Q: What does ML-r²SCAN give for CaLa2O4 (#227) (absolute temperature 300 K)?
A: The CV/V is 1.92 MJ/(m³ K).

Task: estimate the ML-r2SCAN+U result for DyAlO3 (#62) (absolute temperature 300 K).
Answer: CV/V 2.96 MJ/(m³ K)

Q: What does ML-r2SCAN+rVV10 give for La4N2O3 (C2/m) (at 300 K)?
A: The CV/V is 1.88 MJ/(m³ K).

Q: What does ML-r²SCAN give for HfF2S (#160) (absolute temperature 300 K)?
A: The CV/V is 2.32 MJ/(m³ K).

Q: What does ML-r²SCAN give for K2B2S7 (#15) (absolute temperature 300 K)?
A: The CV/V is 1.45 MJ/(m³ K).

Q: What does ML-r2SCAN+rVV10 give for CaTe2 (#140) (absolute temperature 300 K)?
A: The CV/V is 1.30 MJ/(m³ K).

Task: estimate the ML-r²SCAN result for Ba6InSc(BO3)6 (#148) (absolute temperature 300 K).
Answer: CV/V 2.11 MJ/(m³ K)

Task: estimate the ML-r2SCAN+rVV10 result for Ba2InFeS5 (#62) (absolute temperature 300 K).
Answer: CV/V 1.49 MJ/(m³ K)

Task: estimate the ML-r²SCAN result for CuMgZnS3 (Cm) (at 300 K).
Answer: CV/V 1.87 MJ/(m³ K)

Q: What does ML-r²SCAN give for Sc3Si9B36C (#160) (absolute temperature 300 K)?
A: The CV/V is 2.27 MJ/(m³ K).

Q: What does ML-r²SCAN give for NdP5 (P21/m) (at 300 K)?
A: The CV/V is 1.64 MJ/(m³ K).

Q: What does ML-r2SCAN+U give for MgHf4(PO4)6 (#148) (absolute temperature 300 K)?
A: The CV/V is 2.00 MJ/(m³ K).

Task: estimate the ML-r2SCAN+rVV10 result for Hg3(SO4)S2 (#36) (absolute temperature 300 K).
Answer: CV/V 1.80 MJ/(m³ K)

Q: What does ML-r²SCAN give for Ge4Te2Se3S9 (#2) (absolute temperature 300 K)?
A: The CV/V is 1.37 MJ/(m³ K).

Q: What does ML-r²SCAN give for NaCuAl2Te4 (#121) (absolute temperature 300 K)?
A: The CV/V is 1.30 MJ/(m³ K).

Q: What does ML-r²SCAN give for RbLaMo2O8 (C2/m) (at 300 K)?
A: The CV/V is 1.93 MJ/(m³ K).

Q: What does ML-r2SCAN+rVV10 give for Ba5Bi2Te2S6 (P-3m1) (at 300 K)?
A: The CV/V is 1.24 MJ/(m³ K).

Task: estimate the ML-r²SCAN result for BaPbGeO4 (#19) (absolute temperature 300 K).
Answer: CV/V 1.95 MJ/(m³ K)

Task: estimate the ML-r²SCAN result for BeIn4SnS8 (#47) (absolute temperature 300 K).
Answer: CV/V 1.68 MJ/(m³ K)

Task: estimate the ML-r²SCAN result for GaNbO4 (#12) (absolute temperature 300 K).
Answer: CV/V 2.50 MJ/(m³ K)

Q: What does ML-r²SCAN give for Dy3S2Cl5 (#62) (absolute temperature 300 K)?
A: The CV/V is 1.65 MJ/(m³ K).

Task: estimate the ML-r²SCAN result for Ca2PH3 (#2) (absolute temperature 300 K).
Answer: CV/V 1.69 MJ/(m³ K)

Q: What does ML-r²SCAN give for In4AlN5 (I-4) (at 300 K)?
A: The CV/V is 2.14 MJ/(m³ K).

Q: What does ML-r²SCAN give for Cs2Ti6O13 (C2/m) (at 300 K)?
A: The CV/V is 2.26 MJ/(m³ K).